Surrogate-model predictions

ML-predicted r²SCAN+rVV10 predicts that Pbam Ti9Se2(010) on I4/mcm W5Si3(100) has a work of separation of 2.35 J/m².

ML-predicted r²SCAN+rVV10 predicts that Ce(111) on LiTaO3(11−20) (lithium niobate structure) (remark: this method failed a lab check: a work of adhesion's change between two substrates) has a work of separation of 1.98 J/m².